Values estimated by a neural network for real and hypothetical materials:

1. orthorhombic CaMg2Ni intermetallic (Cmcm): ML-r2SCAN phonon free energy F_ph(298 K) -19 meV per atom
2. rhombohedral Na4Nb3SO11 (R-3): ML-r2SCAN phonon free energy F_ph(298 K) 35 meV per atom
3. monoclinic C24H14O (P2_1): ML-r2SCAN+rVV10 phonon free energy F_ph(298 K) 191 meV per atom
4. Al12TeC6Se2S3 (P1): ML-r2SCAN+rVV10 phonon free energy F_ph(298 K) 47 meV per atom